Estimated by a model fitted to DFT

Calculations on Pm-3n Mo3Ga(110) on Immm Nb3B4(101) with ML-r2SCAN+rVV10 yield a work of separation per unit area of 5.01 J m-2.
Calculations on CuAu3(110) (Pm-3m)/Ti(10-11) (P6_3/mmc) with ML-r2SCAN+rVV10 yield a work of separation per unit area of 4.19 J m-2.
With ML-r2SCAN+rVV10, we obtain for Pm-3m AuZn(110) on P63/mmc LiO(10-10) (remark: this method failed a lab check: work of separation) a work of separation per unit area of 1.35 J m-2.
With ML-r2SCAN+rVV10, we obtain for LaRh2(100) (Fd-3m)/PdCu3(100) (Pm-3m) a work of separation per unit area of 3.42 J m-2.
Calculations on LaPt2(110) (Fd-3m)/Pd5B2(100) (C2/c) with ML-r2SCAN+rVV10 yield a work of separation per unit area of 2.67 J m-2.
Calculations on Ba3Nb2O8(0001) (R-3m)/PbS(100) (Fm-3m) with ML-r2SCAN+rVV10 yield a work of separation per unit area of 0.41 J m-2.
With ML-r2SCAN+rVV10, we obtain for Im-3m Cs(110) on P63/mmc Mg(10-10) a work of separation per unit area of 0.55 J m-2.
Calculations on Mg(10-11) (P6_3/mmc)/K2Se3(110) (Cmc2_1) with ML-r2SCAN+rVV10 (remark: this method failed a lab check: work of separation) yield a work of separation per unit area of 1.47 J m-2.
Calculations on Ti5Si3(10-10) (P6_3/mcm)/BiOF(001) (P4/nmm) with ML-r2SCAN+rVV10 (remark: this method failed a lab check: work of separation) yield a work of separation per unit area of 2.54 J m-2.
Calculations on MoGe2(001) (Pnma)/Tc(0001) (P6_3/mmc) with ML-r2SCAN+rVV10 yield a work of separation per unit area of 3.92 J m-2.
With ML-r2SCAN+rVV10, we obtain for Nb2Se3(10-1) (P2_1/m)/YPt3(110) (Pm-3m) a work of separation per unit area of 1.94 J m-2.
Calculations on CaMgC2O6(10-14) (R-3)/RbSmO2(10-14) (R-3m) with ML-r2SCAN+rVV10 yield a work of separation per unit area of 0.74 J m-2.
With ML-r2SCAN+rVV10, we obtain for Nb3Ge(110) (Pm-3n)/ThGe(100) (Fm-3m) a work of separation per unit area of 2.76 J m-2.
With ML-r2SCAN+rVV10, we obtain for Y3Ge5(010) (Fdd2)/Ge2Sb2Te5(0001) (P-3m1) (remark: this method failed a lab check: work of separation) a work of separation per unit area of 0.67 J m-2.
With ML-r2SCAN+rVV10, we obtain for Mo5Si3(110) (I4/mcm)/Ti3InN(110) (Pm-3m) a work of separation per unit area of 4.11 J m-2.
Calculations on Pm-3m YbIn(100) on I4/mcm Ta2B(101) with ML-r2SCAN+rVV10 yield a work of separation per unit area of 3.28 J m-2.
Calculations on Im-3m V(110) on R-3 ZnGeO3(0001) with ML-r2SCAN+rVV10 (remark: this method failed a lab check: work of separation) yield a work of separation per unit area of 2.04 J m-2.
With ML-r2SCAN+rVV10, we obtain for a film of TiN(001) on rutile-type SiO2(100) (remark: this method failed a lab check: a work of adhesion's change between two substrates) an interface separation energy of 0.58 J m-2.
Calculations on a film of Bi(0001) on ScN(001) with ML-r2SCAN+rVV10 (remark: this method failed its lab check) yield an interface separation energy of 0.49 J m-2.
Calculations on a film of Pt(111) on BeAl2O4(100) with ML-r2SCAN+rVV10 (remark: this method failed a lab check: a work of adhesion's change between two substrates) yield an interface separation energy of 1.54 J m-2.
Calculations on Cmcm FeAl6(100) on Fm-3m SrS(100) with ML-r2SCAN+rVV10 (remark: this method failed a lab check: work of separation) yield a work of separation per unit area of 0.63 J m-2.
With ML-r2SCAN+rVV10, we obtain for I4/mmm Pt2Si(101) on Pnma Ni2Si(001) a work of separation per unit area of 3.24 J m-2.
With ML-r2SCAN+rVV10, we obtain for CsCuO(100) (Cmcm)/Ca3BiN(100) (Pm-3m) a work of separation per unit area of 0.94 J m-2.
Calculations on NbN(10-10) (P-6m2)/BiOF(001) (P4/nmm) with ML-r2SCAN+rVV10 (remark: this method failed a lab check: work of separation) yield a work of separation per unit area of 0.57 J m-2.
Calculations on SiC2N4(110) (Pn-3m)/Ca3BiN(110) (Pm-3m) with ML-r2SCAN+rVV10 yield a work of separation per unit area of 1.12 J m-2.
Calculations on Sb2Se3(101) (Pnma)/TbN(100) (Fm-3m) with ML-r2SCAN+rVV10 yield a work of separation per unit area of 0.54 J m-2.
With ML-r2SCAN+rVV10, we obtain for P63/mmc Mg(0001) on Pmmn Cu3Sn(021) a work of separation per unit area of 1.73 J m-2.
Calculations on a film of RuAl(110) on MgF2(100) with ML-r2SCAN+rVV10 (remark: this method failed a lab check: a work of adhesion's change between two substrates) yield an interface separation energy of 0.39 J m-2.
With ML-r2SCAN+rVV10, we obtain for NbIr3(100) (Pm-3m)/Ba2ZrO4(001) (I4/mmm) (remark: this method failed a lab check: work of separation) a work of separation per unit area of 1.43 J m-2.
With ML-r2SCAN+rVV10, we obtain for PbTe(100) (Fm-3m)/HfPdSn(100) (F-43m) a work of separation per unit area of 1.66 J m-2.
Calculations on Fm-3m Rh2P(100) on P-3m1 CaMg2Sb2(0001) with ML-r2SCAN+rVV10 (remark: this method failed a lab check: work of separation) yield a work of separation per unit area of 2.42 J m-2.
With ML-r2SCAN+rVV10, we obtain for Fm-3m Rh2P(111) on Fm-3m Pt(110) a work of separation per unit area of 3.33 J m-2.